Machine-learning estimates, not calculations

tetragonal germanium dioxide, Si_{Ge}-Mg_{Ge} pair by estimated HSE (remark: shallow levels aren't counted) -> transition level above valence band (-1/-2) 1.3 eV
wurtzite gallium nitride, Cu_{i}-Mn_{Ga} pair by ML-estimated HSE (remark: shallow levels aren't counted) -> transition level above valence band (+3/+2) 0.06 eV